Formula  Space group  System  Theory  Result
Si9As46Te45 glass (at.%)  -  -  an ML model of a learned potential  specific mass 4.96 g/cc
nickel hydrazinium sulfate (Ni(N2H5)2(SO4)2)  P-1, No. 2  (-1 1 1) surface plane  ML-r2SCAN+rVV10  γ_surf 0.43 J/m2